| Crystal | Symmetry | Theory | Remark | Top optical phonon [cm-1] |
|---|---|---|---|---|
| Sr5CaO6 | C2/m | ML-r²SCAN | without LO-TO splitting | 438 |
| Sn<sub>2</sub>OF<sub>5</sub> | C2/m | ML-r²SCAN | without LO-TO splitting | 718 |
| Pt<sub>2</sub>O<sub>5</sub> | C2/m | ML-r²SCAN | without LO-TO splitting | 717 |
| KMnTiCl<sub>6</sub> | C2/c | ML-r2SCAN+U | without LO-TO splitting | 318 |